Estimates for ideal, clean interfaces

Crystal & Method & Remark & Result \\
\hline
monoclinic TaSe$_{3}$(001)/cubic AlP(110) & ML-estimated r2SCAN+rVV10 & this method failed a lab check: work of separation & work per unit area to separate the interface into two free surfaces 0.5 J/m2 \\
Fm-3m LaSe(100) on I-42d CuPN2(101) & ML-estimated r2SCAN+rVV10 & this method failed a lab check: work of separation & work per unit area to separate the interface into two free surfaces 2.93 J/m2 \\
CoAl(110) on Sr2TiO4(001) (K2NiF4 structure) & ML-estimated r2SCAN+rVV10 & this method failed a lab check: a work of adhesion's change between two substrates & reversible work per unit area to separate the interface into two free surfaces 0.94 J/m2 \\
c-BN(110)/skutterudite IrAs$_{3}$(110) & ML-estimated r2SCAN+rVV10 & - & work per unit area to separate the interface into two free surfaces 0.85 J/m2 \\
cubic HfB$_{12}$(110)/tetragonal BaWO$_{4}$(101) & ML-estimated r2SCAN+rVV10 & this method failed a lab check: work of separation & work per unit area to separate the interface into two free surfaces 1.21 J/m2 \\
monoclinic Pt$_{6}$Si$_{5}$(001)/cubic CoSi(111) & ML-estimated r2SCAN+rVV10 & - & work per unit area to separate the interface into two free surfaces 3.87 J/m2 \\
Fm-3m Cu(100) on Pm-3m AuZn(110) & ML-estimated r2SCAN+rVV10 & - & work per unit area to separate the interface into two free surfaces 2.99 J/m2 \\
trigonal CaMg$_{2}$As$_{2}$(0001)/rhombohedral Ga$_{2}$O$_{3}$(01$\bar{1}$2) & ML-estimated r2SCAN+rVV10 & - & work per unit area to separate the interface into two free surfaces 1.57 J/m2 \\
monoclinic Pt$_{5}$Se$_{4}$(001)/hexagonal YGa$_{2}$(10$\bar{1}$1) & ML-estimated r2SCAN+rVV10 & - & work per unit area to separate the interface into two free surfaces 1.9 J/m2 \\
orthorhombic VB(010)/hexagonal V$_{2}$AlC(0001) & ML-estimated r2SCAN+rVV10 & - & work per unit area to separate the interface into two free surfaces 6.14 J/m2 \\
orthorhombic Sr$_{2}$PdO$_{3}$(101)/rhombohedral La$_{2}$GeI$_{2}$(0001) & ML-estimated r2SCAN+rVV10 & - & work per unit area to separate the interface into two free surfaces 0.45 J/m2 \\
Cd(0001) on W-ended W2B(001) (CuAl2 structure) & ML-estimated r2SCAN+rVV10 & this method has passed no lab check, and failed one on pairs that react & reversible work per unit area to separate the interface into two free surfaces 2.62 J/m2 \\